1. SrPd2Sb2 (space group P4/nmm), (001) surface: ML-r2SCAN electron work function 3.93 eV